# ML estimates for known or invented materials

ML-r2SCAN+rVV10 run on Rb2Mn2O3 (Pnma), (100) surface finished: ionisation energy = 1.73 eV
ML-DFT-r2SCAN run on amorphous SiO₂/HfO₂ interface modified by an oxide layer of 75 at.% Ti and 25 at.% Zr on a cation basis (remark: a learned potential made the glass; this method failed a lab check; the HfO2 is largely crystalline) finished: Vth change = -0.066 V
ML-DFT-r2SCAN run on PoTeSe (P212121) finished: estimated E_gap = 0.71 eV
ML-DFT-r2SCAN run on Ca₂LaAu₃ intermetallic (Cmmm, orthorhombic) finished: plasma frequency = 4.85 eV
an ML model of a dielectric-dependent hybrid + spin-orbit coupling run on AgTaO3/K0.5Ag0.5TaO3 on PrScO3(001) (remark: this method failed a lab check) finished: Ev(AgTaO₃) - Ev(K₀.₅Ag₀.₅TaO₃) = 0.37 eV
ML-DFT-r2SCAN run on TaNi2 on GaN(10-10) finished: interface energy per unit area = 1.56 J/m^2
ML-r2SCAN+rVV10 run on amorphous Ge₀.₃₉Se₀.₃₃Hf₀.₂₈ (remark: a learned potential made the glass) finished: density ρ = 7.95 g/cm3
ML-r2SCAN+rVV10 run on amorphous tin gallium indium oxide (Ga/(Sn+Ga+In) = 0.3, In/(Sn+Ga+In) = 0.14) (remark: a learned potential made the glass) finished: density ρ = 6.34 g/cm3